Approximate values from a learned model for possibly hypothetical materials (not simulated directly)

Calculations on the a-SiO2/a-HfO2 interface with NdO_x interlayer (Nd dose 3.6×10¹⁴ cm⁻²) with ML-r2SCAN (remark: a learned potential made the glass; this method failed a lab check; the HfO2 is largely crystalline) yield a threshold shift of -0.574 V.
Calculations on Cl on S's site in Ag3VS4 (P-43m) with ML-r²SCAN with HSE06 band edges (remark: further charges may be stable) yield a transition level above valence band (+1/0) of 0.49 eV.
Calculations on tetragonal copper gallium sulfide CuGaS2 (No. 115) with ML-r2SCAN (remark: without LO-TO splitting) yield a highest zone-center phonon of 363 cm-1.
With ML-r2SCAN, we obtain for SrHfZr3Sn3O12 (I4/mcm) a hole mass of 1.25 m_e.